- CsNb16C8P4Se8 [P1, no. 1]: ML-r2SCAN meta-GGA estimated band gap 0.00 eV
- LaCu3As2 [C2/m, no. 12]: ML-r2SCAN meta-GGA bulk modulus B0 96 GPa
- InGaN2 [I-42d], neutral Ga vacancy, Ga-rich: ML-r2SCAN meta-GGA E_form 7.03 eV
- V3S(021) surface [Cmcm, no. 63]: ML-r2SCAN meta-GGA WF 3.97 eV
- Si0.7Al0.24Ti0.06O0.94N0.627 glass: an ML model of a learned potential density 2.75 g/cm^3
- Ta(110)/PbWO4(001): ML-r2SCAN+rVV10 with HSE06 band edges electron barrier height 1.30 eV
- Ag2Cd3Cl8 [R-3m, no. 166]: ML-r2SCAN+rVV10 average electron effective mass 0.35 m_e
- In0.5Ga0.5P/GaAs0.75P0.25 on GaP(110): ML-HSE06 with spin–orbit coupling (remark: this method failed a lab check) conduction band offset Ec(GaAs0.75P0.25) − Ec(In0.5Ga0.5P) 0.20 eV
- PrRbS2 [R-3m, no. 166]: ML-B3LYP (remark: without LO-TO splitting) highest Γ-point phonon frequency 258 cm^-1
- ordered Cs0.75K2Rb0.25NbO4 [I-42m, no. 121]: ML-HSE06 hybrid DFT estimated band gap 5.06 eV
- CaNd2Fe2O7 [Cmc2_1, no. 36]: ML-r2SCAN meta-GGA formation energy from the elements -2.83 eV atom⁻¹
- Zr6Al2N(311) surface [Fm-3m, no. 225]: ML-r2SCAN meta-GGA WF 3.57 eV
- Hg5Al2P6 [Pbam, no. 55], H interstitial (H_i), Δμ at the growth limit of lowest defect ΔHf: ML-r2SCAN with HSE06 band edges (remark: further charges may be stable) E_form (EF at midgap) 1.09 eV
- TaRuPtCu [F-43m, no. 216]: ML-r2SCAN meta-GGA formation energy from the elements -0.40 eV atom⁻¹
- In0.9375Ga0.0625As/In0.6875Al0.3125As0.75Sb0.25 on AlAs0.25Sb0.75(110): ML-HSE06 with spin–orbit coupling (remark: this method failed a lab check) valence band offset Ev(In0.9375Ga0.0625As) − Ev(In0.6875Al0.3125As0.75Sb0.25) -0.11 eV
- Zr [P6_3/mmc, no. 194], dilute Ru solute: ML-r2SCAN meta-GGA heat of solution with respect to the pure elemental solute 0.43 eV
- Y6As5Se [C2/m, no. 12]: ML-r2SCAN meta-GGA Drude plasma frequency 3.32 eV
- C2/c LaNbO4(110) with a Fm-3m Ag(111) overlayer: ML-r2SCAN+rVV10 with HSE06 band edges (remark: this method failed a lab check) electron barrier height 2.59 eV
- Zr3VNb8 [R3m]: ML-r2SCAN meta-GGA formation energy from the elements 0.06 eV atom⁻¹
- amorphous Al35Sn4Se61: ML-r2SCAN+rVV10 (remark: a learned potential made the glass) density 4.01 g/cm^3
- Ag [P63/mmc], dilute Si solute: ML-r2SCAN meta-GGA heat of solution with respect to the pure elemental solute 0.79 eV
- (SiO2)0.658(Al2O3)0.266(TiO2)0.076 glass: ML-r2SCAN with HSE06's shift (remark: a learned potential made the glass; this method failed a lab check) estimated Tauc optical gap 4.52 eV
- UNiGe2(110) surface [Cmcm, no. 63]: ML-r2SCAN meta-GGA WF 3.44 eV
- Ge30Sb20Se50 glass (at.%): ML-r2SCAN with HSE06's shift (remark: a learned potential made the glass; this method failed a lab check) estimated Tauc optical gap 0.86 eV
- Au(111)/ZnWO4(010): ML-r2SCAN+rVV10 (remark: this method failed a lab check) W_sep 0.60 J/m²
- amorphous Zr82Ti18 oxide: ML-r2SCAN with HSE06's shift (remark: a learned potential made the glass; this method failed a lab check) estimated Tauc optical gap 4.44 eV
- LiBr·2H2O [P2_1/c, no. 14], H vacancy (VH): ML-r2SCAN+rVV10 with HSE06 band edges (remark: further charges may be stable) ε(+1/0) − Ev 1.40 eV
- Li6Nb2O7 [P-1, no. 2], N-for-O substitution (NO), Δμ at the growth limit of lowest defect ΔHf: ML-r2SCAN with HSE06 band edges (remark: further charges may be stable) E_form (EF at midgap) 0.28 eV
- bilayer SiSb2Te4: ML-r2SCAN+rVV10 (remark: this method failed a lab check) work of separation W_sep 0.329 J/m²
- LaAl0.5Lu0.5O3–La0.5Bi0.5LuO3 heterointerface, coherently strained to (001)-oriented KTaO3: an ML model of a dielectric-dependent hybrid with spin–orbit coupling (remark: this method failed a lab check) conduction band offset Ec(La0.5Bi0.5LuO3) − Ec(LaAl0.5Lu0.5O3) -1.83 eV
- Li2K2Sr2Ti3Sb2O14F2(100) surface [Fmm2, no. 42]: ML-r2SCAN+rVV10 ionization energy 5.05 eV
- Ti5Sn3 on Si(110): ML-r2SCAN with HSE06 band edges (remark: this method failed a lab check) electron barrier height 0.35 eV